Surrogate-model predictions

ML-HSE06 run on monoclinic HfO2, nearest-neighbor pair of a Co_i interstitial and aluminum at a hafnium site (remark: shallow levels aren't counted) finished: transition level above valence band (+3/+2) = 0.14 eV
ML-predicted HSE06 run on 4H-SiC, Al-on-Si substitution neighboring vanadium in an interstitial position (remark: shallow levels aren't counted) finished: (+/2+) defect level above the top of the valence band = 1.06 eV
surrogate HSE06 run on CuAu-I ordered InGaAs2, substitutional C on the Ga site paired with one Hf atom in place of a host Ga atom at nearest-neighbour distance, an ordered alloy (remark: shallow levels aren't counted) finished: location of ε(+1/0) above the valence band edge = 0.59 eV
estimated HSE06 run on diamond, nearest-neighbor pair of a Se_C substitution and a Be atom occupying a C site (remark: shallow levels aren't counted) finished: transition level above valence band (+1/0) = 0.86 eV
ML-estimated HSE06 run on wurtzite GaN, As-on-N substitution adjacent to Cu substituting for Ga (remark: shallow levels aren't counted) finished: ε(+3/+2) referenced to the valence band edge = 0.19 eV
ML-predicted HSE06 run on rutile TiO2 (P42/mnm), substitutional S on the O site adjacent to one Sn atom in place of a host Ti atom (remark: shallow levels aren't counted) finished: energy of the +4/+2 transition above the valence band top = 1.29 eV
ML-estimated HSE06 run on fluorite CaF2, 1NN complex of one Mo atom in place of a host Ca atom with a single Ti atom replacing Ca (remark: shallow levels aren't counted) finished: E(-1/-2) − E_VBM = 8.88 eV
surrogate HSE06 run on 2H-MoS2 (P63/mmc), H_i interstitial next to an oxygen interstitial (remark: shallow levels aren't counted) finished: position of the 0/-1 level above the VBM = 1.22 eV
ML-estimated HSE06 run on zinc-blende GaAs (F-43m), complex of the Re-on-Ga substitution and a single Mn atom replacing Ga at nearest-neighbour separation (remark: shallow levels aren't counted) finished: +1/0 ionization level above the VBM = 0.33 eV
estimated HSE06 run on bixbyite Y2O3, nearest-neighbor pair of a Li atom at an interstitial site and an extra, interstitial Cu atom (remark: shallow levels aren't counted) finished: (+4/+3) level measured from the valence band maximum = 0.21 eV
estimated HSE06 run on beta-Ga2O3, single Hf atom replacing Ga paired with the Cr interstitial at nearest-neighbour distance (remark: shallow levels aren't counted) finished: +3/+2 level relative to the VBM = 2.36 eV
ML-HSE06 run on diamond-cubic Ge (Fd-3m), Al_Ge-Mg_Ge complex (remark: shallow levels aren't counted) finished: ε(-2/-3) − E_V = 0.57 eV
ML-estimated HSE06 run on zinc-blende AlAs, Be on Al's site next to Li on Al's site (remark: shallow levels aren't counted) finished: transition level above valence band (-1/-2) = 0.62 eV
surrogate HSE06 run on wurtzite ZnO, 1NN complex of a single Mo atom replacing Zn with Nb at a site normally held by Zn (remark: shallow levels aren't counted) finished: transition level above valence band (+6/+5) = 0.17 eV
surrogate HSE06 run on wurtzite BeO (P63mc), niobium on the beryllium site paired with a nickel atom at an interstitial site (remark: shallow levels aren't counted) finished: ε(-1/-2) − E_V = 8.51 eV
ML-estimated HSE06 run on α-quartz SiO2, Cu_i-N_i pair (remark: shallow levels aren't counted) finished: ε(+1/0) above the valence band maximum = 3.03 eV